| compound | symmetry | system | method | remark | transition level above valence band (0/-1) [eV] |
|---|---|---|---|---|---|
| monoclinic Ba$_3$LaAl$_2$O$_8$ | P2/c, #13 | La self-interstitial (La$_\text{i}$) | ML-r2SCAN with HSE06 band edges | further charges may be stable | 3.17 |
| rhombohedral SmOF | - | S atom occupying an O lattice site (SO) | ML-HSE06 | further charges may be stable; 4f levels left out | 5.45 |
| rhombohedral Al$_{10}$CdIn$_7$Sb$_{19}$ | R3, #146 | Te atom occupying a Sb lattice site (TeSb) | ML-r2SCAN+rVV10 with HSE06 band edges | further charges may be stable | 1.17 |
| tetragonal Ga$_4$SnSb$_2$Te | I-42m, #121 | Sb-on-Te antisite (SbTe) | ML-r2SCAN+rVV10 with HSE06 band edges | further charges may be stable | 0.00 |
| orthorhombic ordered BeGeAs$_{1.5}$P$_{0.5}$ | Pnma, #62 | Nb atom occupying a Ge lattice site (NbGe) | ML-HSE06 | further charges may be stable | 0.84 |
| trigonal BaMg$_5$Bi$_4$ | P-3m1, #164 | K atom occupying a Ba lattice site (KBa) | ML-DD-RSH-CAM | further charges may be stable | 0.00 |
| Bi2Ge2O7 | Fd-3m | interstitial O | ML-HSE06 | further charges may be stable | 1.51 |
| LiBO2 | Cc | N on O's site | ML-HSE06 | further charges may be stable | 3.06 |